A fitted model's guesses for materials that may not exist (not calculations):

Crystal; Symmetry; Theory; Re ε_r at 633 nm wavelength
ScPtAgGe; Pc; ML-DFT-r2SCAN; 4.4
Cr3NiSi4; R3; ML-DFT-r2SCAN; 8.1
Ta3V2Nb4; P-3m1; ML-DFT-r2SCAN; -2.1
Mg4Pt2GeSi; Cm; ML-DFT-r2SCAN; 4.4
Ru2Al2Si; I4mm; ML-DFT-r2SCAN; 16.3
La3YNi4; P4/mmm; ML-DFT-r2SCAN; 0.8
Zn3CrIr2; P4/mmm; ML-DFT-r2SCAN; 3.0
Y3Ca2; P3m1; ML-DFT-r2SCAN; -3.3